{"formula": "NbBO4", "sg": "I41/amd", "xc": "ML-r²SCAN+rVV10", "static dielectric constant": 16.1}
{"formula": "rubidium germanide (RbGe)", "sg": "I41/acd", "xc": "ML-r²SCAN", "static dielectric constant": 11.6}
{"formula": "CoAlS3", "sg": "Pnma", "xc": "ML-r²SCAN", "static dielectric constant": 9.2}
{"formula": "CsBiSiSe4", "sg": "P21/c", "xc": "ML-r²SCAN and r²SCAN+rVV10", "static dielectric constant": 17.6}
{"formula": "CuMgSiO4", "sg": "C2/c", "xc": "ML-r²SCAN+U, with HSE06's ε∞", "static dielectric constant": 7.5}
{"formula": "NaAlZnCdTe4", "sg": "P-1", "xc": "ML-r²SCAN and r²SCAN+rVV10", "static dielectric constant": 10.0}
{"formula": "Nb6Te4Pd5Se10S20", "sg": "P3m1", "xc": "ML-r²SCAN and r²SCAN+rVV10", "static dielectric constant": 10.4}
{"formula": "LiY8Cu3P4O8", "sg": "Aem2", "xc": "ML-r²SCAN", "static dielectric constant": 24.2}
{"formula": "ordered Mg0.5Zn0.5S0.25Se0.75", "sg": "C2", "xc": "ML-HSEsol", "static dielectric constant": 7.6}
{"formula": "AgSrAsO4", "sg": "I-4", "xc": "ML-r²SCAN", "static dielectric constant": 9.9}
{"formula": "ordered Cd0.25Zn0.75Te", "sg": "P-4m2", "xc": "ML-r²SCAN and r²SCAN+rVV10", "static dielectric constant": 10.3}
{"formula": "Tl3In2SbO6", "sg": "C2/m", "xc": "ML-r²SCAN+U and HSE06", "static dielectric constant": 22.8}
{"formula": "Be7B2C3", "sg": "P43212", "xc": "ML-r²SCAN", "static dielectric constant": 17.3}
{"formula": "RbV(LiPO3)2", "sg": "Cmc21", "xc": "ML-r²SCAN+U and HSE06", "static dielectric constant": 7.4}
{"formula": "Ca4NdO(BO3)3", "sg": "Cm", "xc": "ML-r²SCAN", "static dielectric constant": 10.9}
{"formula": "Ba3GdSbTi3O12", "sg": "R3m", "xc": "ML-PBEsol+U", "static dielectric constant": 69}
{"formula": "K3Mg3Ti3Ga7O21", "sg": "I-4m2", "xc": "ML-r²SCAN", "static dielectric constant": 12.4}
{"formula": "ordered Ba1.5Sr0.5SnSe3F2", "sg": "Pnma", "xc": "ML-r²SCAN", "static dielectric constant": 11.2}
{"formula": "KErZnS3", "sg": "Cmcm", "xc": "ML-r²SCAN and r²SCAN+rVV10", "static dielectric constant": 10.6}
{"formula": "Sr2SeO5", "sg": "I4mm", "xc": "ML-r²SCAN and HSE06", "static dielectric constant": 9.7}
{"formula": "Ca3Ti2O7", "sg": "Imm2", "xc": "ML-r²SCAN and HSE06", "static dielectric constant": 72}
{"formula": "Ag2Be2SnS5", "sg": "Pc", "xc": "ML-r²SCAN and r²SCAN+rVV10", "static dielectric constant": 9.0}
{"formula": "sodium cobalt oxide (NaCoO2)", "sg": "P63/mmc", "xc": "ML-r²SCAN+U", "static dielectric constant": 8.1}
{"formula": "Mg2Ta2O7", "sg": "C2/m", "xc": "ML-r²SCAN", "static dielectric constant": 12.4}